Surrogate-model predictions

zinc-blende GaAs (F-43m), Cl_i interstitial beside an arsenic interstitial by ML-estimated HSE06 (remark: shallow levels aren't counted) -> position of the +1/0 level above the VBM 0.47 eV
h-BN (P63/mmc), Mn_i interstitial paired with a sodium atom at an interstitial site by ML-predicted HSE06 (remark: shallow levels aren't counted) -> ε(+1/0) referenced to the valence band edge 4 eV
polar orthorhombic HfO2 (Pca21), tungsten on the hafnium site next to tungsten substituting for hafnium by ML-predicted HSE06 (remark: shallow levels aren't counted) -> (+3/+2) level measured from the valence band maximum 2.81 eV
Hf0.5Zr0.5O2 in hafnia's polar orthorhombic form, with Hf and Zr in alternate (001) planes, complex of P replacing an O atom and a Zr vacancy by ML-estimated HSE06 (remark: shallow levels aren't counted) -> E(+3/+1) − E_VBM 2.6 eV
diamond, In_C-Na_i complex by estimated HSE06 (remark: shallow levels aren't counted) -> ε(+1/0) above the valence band maximum 0.75 eV
α-germanium, Ni interstitial next to a substitutional vanadium impurity by ML-estimated HSE06 (remark: shallow levels aren't counted) -> trap level E_t − E_v (+/-) 0.36 eV
2H-WSe2, F_Se substitutional defect directly beside N on the Se sublattice by surrogate HSE06 (remark: shallow levels aren't counted) -> transition level above valence band (0/-1) 1.26 eV
bixbyite Sc2O3, nearest-neighbor pair of substitutional selenium on the oxygen sublattice and potassium on the scandium site by ML-estimated HSE06 (remark: shallow levels aren't counted) -> ε(0/-2) above the valence band maximum 2.47 eV
4H-SiC, nearest-neighbour configuration of the Bi-on-Si substitution and the Be-on-C substitution by ML-predicted HSE06 (remark: shallow levels aren't counted) -> (0/-1) level measured from the valence band maximum 1.07 eV
α-quartz GeO2 (P3121), complex of substitutional P on the Ge site and Zn substituting for Ge at nearest-neighbour separation by estimated HSE06 (remark: shallow levels aren't counted) -> ε(+1/0) referenced to the valence band edge 1.39 eV
alpha-quartz SiO2, Fe on Si's site next to interstitial Cr by ML-predicted HSE06 (remark: shallow levels aren't counted) -> transition level above valence band (+1/0) 3.7 eV
wurtzite AlN, complex of W occupying one Al site and Zn occupying one Al site at nearest-neighbour separation by ML-estimated HSE06 (remark: shallow levels aren't counted) -> 0/-1 thermodynamic level (from VBM) 4.41 eV